All values below are estimates from a machine-learned model of what the named method would give, not calculations or measurements. Some random noise has been added.

For Ag(111) deposited over boron at 13.4 atoms per nm² on RuO2(101) (remark: not checked against measurements), surrogate r2SCAN meta-GGA gives the separation energy per unit area (after relaxation, impurity kept on the side that minimizes the energy) as 0.8 J m-2.
Surrogate r2SCAN meta-GGA relaxed separation work (lower of the values for leaving the impurity on the film or on the substrate) for AgMg(110) on MoB(112) with hydrogen at an areal density of 10.4 nm^-2 trapped beneath the film (remark: not checked against measurements): 1.35 J m-2.
Within surrogate r2SCAN+rVV10, the work of separation for NiAl(110) on CoSi2(110) with 4.2 atoms/nm² of oxygen where the two meet (remark: this method has passed no lab check, and failed one on pairs that react) comes to 1.82 J m-2.
With surrogate r2SCAN+rVV10, the work of separation after relaxation for the Mo(110)/Hf-terminated SrHfO3(101) interface after the addition of 12.1 atoms of carbon per square nanometre (remark: this method failed a lab check: a work of adhesion's change between two substrates) is about 0.68 J m-2.
With the surrogate r2SCAN meta-GGA functional, the relaxed separation work (lower of the values for leaving the impurity on the film or on the substrate) for Pd(111) on Hf-terminated SrHfO3(101) with a sheet density of 6.8e14 chlorine atoms per cm² trapped beneath the film (remark: not checked against measurements) works out to about 0.63 J m-2.
For Ga(010)/TaB(111) with aluminum at 6.8 atoms per nm² between film and substrate (remark: not checked against measurements), surrogate r2SCAN meta-GGA gives the relaxed film-substrate work of separation as 2.20 J m-2.
Estimated relaxed separation work (lower of the values for leaving the impurity on the film or on the substrate) for the Pt3Sn(111)-on-CaF2(111) interface carrying silicon at an areal density of 9.0 nm^-2 (remark: this method failed a lab check: a work of adhesion's change between two substrates) (surrogate r2SCAN+rVV10): 0.47 J m-2.
The value we adopt for the surrogate r2SCAN+rVV10 relaxed interfacial work of separation of a layer of Ca(001) on a substrate of ReB2(11-20) with a sheet density of 2.7e14 fluorine atoms per cm² sandwiched between them (remark: this method has passed no lab check, and failed one on pairs that react) is 2.9 J m-2.
Result for Pd(001) deposited over 5.0 atoms/nm² of manganese on BaO-terminated BaTiO3(001) (remark: this method failed a lab check: a work of adhesion's change between two substrates), surrogate r2SCAN+rVV10 level, work of separation: 1.5 J m-2.
Property: work of adhesion (energy per area to part the interface into relaxed surfaces, leaving the impurity where the energy is lower); system: a film of Re(0001) on VB(111) with carbon at a dose of 1.0e15 cm^-2 at the interface (remark: this method has passed no lab check, and failed one on pairs that react); surrogate r2SCAN+rVV10 value: 4.5 J m-2.
The surrogate r2SCAN+rVV10 value of the work of separation for Nb(110) bonded to PtCoO2(01-12) with sulfur at an areal density of 12.3 nm^-2 in between (remark: this method has passed no lab check, and failed one on pairs that react) is 0.9 J m-2.
